Estimates, from a fitted model

For each compound: ML-estimated melting point [K]; ML-estimated bulk modulus B [GPa]; ML-estimated enthalpy of formation [eV/atom]
K₃GdBr₆ | 949, 15.7, -2.10
AlB | 1506, 137, -0.12
SiNF | 1295, 69, -2.20
LuPt | 2404, 132, -1.18
Fm-3m Pb0.87Ca0.13F2 | 1071, 61, -2.58
SrSc2In4Co2 | 1284, 72, -0.42
ZrNiIn | 1480, 129, -0.55
Sb₅C₃ | 925, 36.7, 0.52
HoS0.693Hg0.297O0.006 | 2012, 89, -1.70
Nd₂Si₅Ni₃ | 1708, 130, -0.78
I4/mcm KSn₂I₅ | 607, 13.5, -0.78
AsBr3O | 334, 9.9, -0.61
Bi₂Sb | 645, 35.7, -0.02
S₂O₅ | 246, 9.2, -1.18
ReSeF4 | 572, 20.6, -1.80
VCo | 1771, 199, -0.18